# Properties predicted by machine learning for materials that may not exist

| Crystal | Symmetry | Theory | Formation energy [eV/atom] |
|---|---|---|---|
| monoclinic intermetallic LaY7Sc24In2 | C2, no. 5 | ML-r2SCAN meta-GGA | 0.0 |